orthorhombic Ce3CuS7Si (space group C222) by ML-r2SCAN and r2SCAN+rVV10 -> high-frequency dielectric constant ε_∞ 6.66
Zr5Hg3Pt3O4 (space group I4mm) by ML-PBEsol with spin–orbit coupling -> intrinsic resistivity at 300 K 38.4 micro-ohm cm
monoclinic Hf2N2Ti (space group C2/m), (201) surface plane by ML-r²SCAN -> work function φ 3.10 eV
CeOsIr (space group Imma), (013) surface by ML-r²SCAN -> work function φ 3.45 eV
SrAu2O4(110) [I41/a]/NdScO3(100) [Pnma] heterojunction by ML-r2SCAN+rVV10 with HSE06 band edges (remark: 4f levels left out) -> valence band discontinuity ΔE_v (positive if higher in SrAu2O4) 0.48 eV
PbTi0.75Hf0.25O3/BiGa0.5Al0.5O3 interface, strained to BaZrO3 (001) by an ML model of a dielectric-dependent hybrid with spin–orbit coupling (remark: this method failed a lab check) -> conduction band discontinuity ΔE_c (positive if higher in BiAl0.5Ga0.5O3) -0.12 eV
monoclinic C4HCl2NO2 (space group P21/c), (100) surface plane, from the bulk band edges by ML-r²SCAN -> E_vac − E_VBM 6.34 eV
rhombohedral Cd2InSbTe2 (space group R3m), (11-23) surface plane by ML-r2SCAN+rVV10 -> surface energy per unit area 0.51 J/m²
tetragonal ordered GeTe1.5S0.5 (space group I-4) by ML-r²SCAN -> E_f -0.09 eV/atom
orthorhombic BaF5In (space group Pmc21), one barium and one indium atom with their lattice sites swapped, charge: 0 by ML-r²SCAN -> swap energy ΔE_swap for two nearby atoms 2.35 eV
crystalline MoZrC2 on amorphous Al2O3 with 4.5 O/nm² between them by ML-r²SCAN (remark: a learned potential made the glass) -> W_sep (unrelaxed) 2.52 J/m²
Ti(10-10) [P63/mmc]/InPO4(001) [Cmcm] contact by ML-r2SCAN+rVV10 with HSE06 band edges (remark: this method failed a lab check) -> φ_Bn 1.03 eV